Values estimated by a neural network for real and hypothetical materials (not simulated directly):

Q: What does ML-r²SCAN+SOC give for C₃H₁₃Cl₂Br₃OTi (P1̄)?
A: The conduction spin splitting coefficient α is 0.0000 eV Å.

Task: estimate the ML-r²SCAN+SOC result for ThFrAs₂Se₆ (P2₁/c).
Answer: conduction spin splitting coefficient α 0.0000 eV Å

Task: estimate the ML-r²SCAN+SOC result for WV₂SnSrO₁₁ (Pc).
Answer: conduction spin splitting coefficient α 0.0933 eV Å

Task: estimate the ML-r²SCAN+SOC result for CaThBr6 (P1).
Answer: conduction spin splitting coefficient α 0.1116 eV Å

Task: estimate the ML-r²SCAN+SOC result for ScAg₃Te₃ (scandium silver telluride) (R3̄).
Answer: conduction spin splitting coefficient α 0.0000 eV Å

Q: What does ML-r²SCAN+SOC give for fluorite-type RaF₂?
A: The conduction spin splitting coefficient α is 0.0000 eV Å.

Q: What does ML-r²SCAN+SOC give for RbLiSO4 (Pnma)?
A: The conduction spin splitting coefficient α is 0.0000 eV Å.

Task: estimate the ML-r²SCAN+SOC result for Ba₂CuGaS₄ (barium copper gallium sulfide) (P2₁/m).
Answer: conduction spin splitting coefficient α 0.0000 eV Å

Q: What does ML-r²SCAN+SOC give for KRb₂AsF₆ (Fm3̄m)?
A: The conduction spin splitting coefficient α is 0.0000 eV Å.

Task: estimate the ML-r²SCAN+SOC result for Mg2(SO3)F2 (Pnma).
Answer: conduction spin splitting coefficient α 0.0000 eV Å

Q: What does ML-r²SCAN+SOC give for Zn₂HgGeOs₂Se₆O₃ (P1̄)?
A: The conduction spin splitting coefficient α is 0.0014 eV Å.

Task: estimate the ML-r²SCAN+SOC result for O₁₁H₁₀As₂ (P1̄).
Answer: conduction spin splitting coefficient α 0.0000 eV Å

Task: estimate the ML-r²SCAN+SOC result for MoNaO₃F (P2₁/m).
Answer: conduction spin splitting coefficient α 0.0000 eV Å

Task: estimate the ML-r²SCAN+SOC result for LaSmO2Te (I4mm).
Answer: conduction spin splitting coefficient α 0.1881 eV Å

Task: estimate the ML-r²SCAN+SOC result for Na₄HfO₄ (sodium hafnium oxide) (P1̄).
Answer: conduction spin splitting coefficient α 0.0000 eV Å